Machine-learning estimates, not calculations

Mg on Si's site next to interstitial Mn in 4H-SiC (P63mc) was studied in ML-estimated HSE06, where its binding energy (positive if they attract) (Fermi level at mid-gap) equals 2.3 eV.

Within surrogate HSE06, the La–Sb complex (La_Al–Sb_Al) in corundum (Al2O3) (remark: shallow levels aren't counted) is found to have a transition level above valence band (+2/0) of 4.61 eV.

Within ML-HSE06, the Mg–Si complex (Mg_Hf–Si_O) in m-HfO2 is found to have a binding energy (positive if they attract) (between neutral defects) of 5.55 eV.

Al on Ga's site next to interstitial K in wurtzite GaN (P63mc) was studied in ML-estimated HSE06, where its binding energy (positive if they attract) (Fermi level at mid-gap) equals 0.05 eV.

Within surrogate HSE06, the Cr–Cr complex (Cr_i–Cr_i) in Ge-I (remark: shallow levels aren't counted) is found to have a transition level above valence band (+1/0) of 0.58 eV.

Within estimated HSE06, the Mg–O complex (Mg_Zr–O_i) in monoclinic ZrO2 is found to have a binding energy (positive if they attract) (Mg_Zr(0) + O_i(0) → Mg_Zr–O_i(0)) of 1.25 eV.